Compound & Theory & Wad (unrelaxed) [J/m²] \\
\hline
monolayer molybdenum diselenide contacted by cobalt disilicide (110) & ML-r²SCAN+rVV10 & 0.66 \\
monolayer tin monoxide contacted by gallium (010) & ML-r²SCAN+rVV10 & 0.96 \\
monolayer WS2 on Ag(111) & ML-r²SCAN+rVV10 & 0.63 \\
monolayer MoSi2N4 on TaC(100) & ML-r²SCAN+rVV10 & 0.48 \\
monolayer h-BN contacted by platinum (111) & ML-r²SCAN+rVV10 & 0.49 \\
monolayer MoSSe (Se side down) contacted by iron (110) & ML-r²SCAN+rVV10 & 1.38 \\
monolayer tin disulfide contacted by zinc (10-10) & ML-r²SCAN+rVV10 & 0.54 \\
monolayer antimonene on Re(0001) & ML-r²SCAN+rVV10 & 1.57 \\
monolayer phosphorene on ZrN(100) & ML-r²SCAN+rVV10 & 1.40 \\
monolayer WSSe (Se side down) contacted by platinum ditelluride & ML-r²SCAN+rVV10 & 0.28 \\
monolayer bismuth selenide contacted by silver (110) & ML-r²SCAN+rVV10 & 0.84 \\
monolayer tin selenide contacted by tungsten disilicide (110) & ML-r²SCAN+rVV10 & 1.54 \\
monolayer palladium diselenide contacted by copper (110) & ML-r²SCAN+rVV10 & 1.90 \\
monolayer bismuth selenide contacted by magnesium (0001) & ML-r²SCAN+rVV10 & 2.07 \\
monolayer SnSe on Pt(100) & ML-r²SCAN+rVV10 & 2.66 \\
monolayer WSi2N4 contacted by Td-WTe2 & ML-r²SCAN+rVV10 & 0.27 \\
monolayer WSi2N4 contacted by titanium nitride (100) & ML-r²SCAN+rVV10 & 0.46 \\
monolayer α-In2Se3 (tetrahedral indium down) contacted by tantalum nitride (110) & ML-r²SCAN+rVV10 & 4.72 \\
monolayer phosphorene contacted by hafnium (0001) & ML-r²SCAN+rVV10 & 5.05 \\
monolayer HfSe2 on ZrSiS & ML-r²SCAN+rVV10 & 0.27 \\
monolayer ZrSe2 on TaSe2 & ML-r²SCAN+rVV10 & 0.26 \\
monolayer tungsten disulfide contacted by vanadium ditelluride & ML-r²SCAN+rVV10 & 0.29 \\
monolayer bismuth oxybromide contacted by rhenium (10-10) & ML-r²SCAN+rVV10 & 0.64 \\
monolayer tin disulfide contacted by nickel ditelluride & ML-r²SCAN+rVV10 & 0.28 \\
monolayer gallium telluride contacted by tantalum nitride (100) & ML-r²SCAN+rVV10 & 1.34 \\
monolayer zirconium diselenide contacted by tungsten (100) & ML-r²SCAN+rVV10 & 2.36 \\
monolayer WS2 on MoSi2(110) & ML-r²SCAN+rVV10 & 0.65 \\
monolayer gallium selenide contacted by cadmium (0001) & ML-r²SCAN+rVV10 & 0.34 \\
monolayer zirconium triselenide contacted by nickel (100) & ML-r²SCAN+rVV10 & 2.49 \\
monolayer α-In2Se3 (octahedral indium down) contacted by titanium nitride (100) & ML-r²SCAN+rVV10 & 1.04 \\
monolayer tungsten diselenide contacted by Ti3C2Cl2 & ML-r²SCAN+rVV10 & 0.28 \\
monolayer hafnium disulfide contacted by titanium ditelluride & ML-r²SCAN+rVV10 & 0.25 \\